Estimated by a model fitted to DFT

ScGe(010) [Cmcm] on top of ThTe(110) [Pm-3m] by ML-r²SCAN+rVV10 => work of separation 1.68 J/m²
Nb3Ge(100) [Pm-3n] on top of Y2BiO2(001) [I4/mmm] by ML-r²SCAN+rVV10 => work of separation 2.71 J/m²
TaN-terminated Ta2N(10−11) (ε-Fe2N structure) covered by Zn(0001) by ML-r²SCAN+rVV10 (remark: this method has passed no lab check, and failed one on pairs that react) => work of separation 2.01 J/m²
ZrB2(11-20) [P6/mmm] on top of Cu2CdSnS4(001) [I-42m] by ML-r²SCAN+rVV10 (remark: this method failed a lab check: work of separation) => work of separation 2.13 J/m²
B-terminated ReB2(0001) (rhenium diboride structure) covered by Ta(110) by ML-r²SCAN+rVV10 (remark: this method has passed no lab check, and failed one on pairs that react) => work of separation 5.33 J/m²
Hf3Te2(001) [I4/mmm] on top of Nb3Se4(10-10) [P63/m] by ML-r²SCAN+rVV10 => work of separation 0.75 J/m²
RbSmO2(10-14) [R-3m] on top of La2O2Se(01-11) [P-3m1] by ML-r²SCAN+rVV10 => work of separation 0.78 J/m²
InAs(110) [F-43m] on top of SnTe(110) [Fm-3m] by ML-r²SCAN+rVV10 => work of separation 0.74 J/m²
P-6m2 WC(10-10) on Fd-3m CoAl2O4(100) by ML-r²SCAN+rVV10 (remark: this method failed a lab check: work of separation) => work of separation 1.7 J/m²
As(0001) [R-3m] on top of RbLaO2(0001) [R-3m] by ML-r²SCAN+rVV10 (remark: this method failed a lab check: work of separation) => work of separation 0.28 J/m²
Ni3P(110) [I-4] on top of FeAs2(101) [Pnnm] by ML-r²SCAN+rVV10 (remark: this method failed a lab check: work of separation) => work of separation 2.18 J/m²
CaHBr(001) [P4/nmm] on top of PbS(100) [Fm-3m] by ML-r²SCAN+rVV10 => work of separation 0.22 J/m²